crystal	space group	case	functional	result
orthorhombic Ru3Al7O8	Pnma	(100) facet	ML-BEEF-vdW, on RPBE's structures	adsorption energy of H by BEEF-vdW -0.62 eV
orthorhombic Ni5HfP2	Immm	(110) facet	ML-r2SCAN meta-GGA	adsorption energy of NH3 by r2SCAN -1.28 eV
tetragonal Cu2ScP2	I4/mmm	(105) facet	an ML model of the study of adsorption in HSE06+D4 (starting from r²SCAN's structures)	adsorption energy of H by HSE06+D4 -0.26 eV
tetragonal SnCu2Mg2Y2S8	I-42m	(001) facet	an ML model of the study of adsorption in HSE06+D4 (starting from r²SCAN's structures)	adsorption energy of S by HSE06+D4 0.58 eV
P3SN3	I-4	(001) surface	an ML model of the study of adsorption in HSE06 (starting from r²SCAN+rVV10's structures)	adsorption energy of H by HSE06 -0.01 eV
cubic IrZn3	Fm-3m	(110) facet	ML-RPBE	adsorption energy of F by RPBE -0.30 eV
hexagonal Mg5As	P-6m2	(0001) facet	an ML model of the study of adsorption in HSE06 (starting from r²SCAN's structures)	adsorption energy of Cl by HSE06 -1.79 eV
Ta8B11	Imm2	(110) surface	an ML model of the study of adsorption in HSE06 (starting from r²SCAN's structures)	adsorption energy of OH by HSE06 -1.27 eV
orthorhombic AlMg8	Amm2	(102) facet	ML-r2SCAN meta-GGA	adsorption energy of CO by r2SCAN -0.81 eV
monoclinic Ta2S	C2/m	(31-1) facet	ML-RPBE	adsorption energy of S by RPBE -1.66 eV
Mn3AgN	Pm-3m	(211) surface	ML-RPBE	adsorption energy of N by RPBE -0.62 eV
Ba4InAs3Se	Cmmm	(110) surface	an ML model of the study of adsorption in HSE06+D4 (starting from r²SCAN+rVV10's structures)	adsorption energy of S by HSE06+D4 -1.28 eV
cubic IrTi3N	Pm-3m	(100) facet	ML-r2SCAN meta-GGA	adsorption energy of CO by r2SCAN -3.17 eV
tetragonal Pt5NiSb	P4/mmm	(110) facet	an ML model of the study of adsorption in HSE06 (starting from r²SCAN's structures)	adsorption energy of H2O by HSE06 -0.40 eV
tetragonal UCaRb4Si4O14	P-4n2	(100) facet	an ML model of the study of adsorption in HSE06+D4 (starting from r²SCAN's structures)	adsorption energy of OH by HSE06+D4 0.58 eV
ThMnC2	Amm2	(001) surface	ML-RPBE	adsorption energy of CO by RPBE -1.55 eV
rhombohedral Ga2SbAs3	R3m	(11-23) facet	an ML model of the study of adsorption in HSE06+D4 (starting from r²SCAN+rVV10's structures)	adsorption energy of CO by HSE06+D4 -0.45 eV
rhombohedral CaCs2P2O6	R-3m	(0001) facet	an ML model of the study of adsorption in HSE06 (starting from r²SCAN's structures)	adsorption energy of H by HSE06 1.48 eV
trigonal Al2YSi2	P-3m1	(0001) facet	an ML model of the study of adsorption in HSE06 (starting from r²SCAN's structures)	adsorption energy of OH by HSE06 -1.37 eV
tetragonal CoNaSi	P4/nmm	(001) facet	an ML model of the study of adsorption in HSE06 (starting from r²SCAN+rVV10's structures)	adsorption energy of H by HSE06 -0.05 eV
orthorhombic AgSrPO4	Cmcm	(010) facet	an ML model of the study of adsorption in HSE06 (starting from r²SCAN's structures)	adsorption energy of NH3 by HSE06 -0.92 eV
rhombohedral Cu2Al2NbHf	R32	(01-12) facet	ML-r2SCAN meta-GGA	adsorption energy of H by r2SCAN -0.99 eV
orthorhombic Sn2NiSc3	Pnma	(101) facet	ML-r2SCAN meta-GGA	adsorption energy of CO by r2SCAN -2.94 eV
tetragonal BiNbZr5CN6	P4mm	(103) facet	ML-r2SCAN meta-GGA	adsorption energy of S by r2SCAN -2.14 eV
SiIr3	Pmmn	(021) surface	ML-RPBE	adsorption energy of O by RPBE 0.41 eV
tetragonal Pt6PdU	P4/mmm	(201) facet	ML-RPBE	adsorption energy of S by RPBE -1.55 eV
triclinic V5Te4S4	P-1	(100) facet	an ML model of the study of adsorption in HSE06+D4 (starting from r²SCAN's structures)	adsorption energy of O by HSE06+D4 0.52 eV
orthorhombic SbGeI	Pnma	(101) facet	an ML model of the study of adsorption in HSE06 (starting from r²SCAN+rVV10's structures)	adsorption energy of CO by HSE06 -0.13 eV
PdIrBe2	Fm-3m	(211) surface	ML-r2SCAN meta-GGA	adsorption energy of O by r2SCAN -1.08 eV
monoclinic PtIn3Pm3N2	P21/m	(001) facet	ML-RPBE	adsorption energy of C by RPBE 3.35 eV
orthorhombic InTa3C	Cmcm	(132) facet	an ML model of the study of adsorption in HSE06 (starting from r²SCAN's structures)	adsorption energy of COOH by HSE06 -2.35 eV
orthorhombic InCoZr	Pnma	(101) facet	ML-RPBE	adsorption energy of O by RPBE -1.60 eV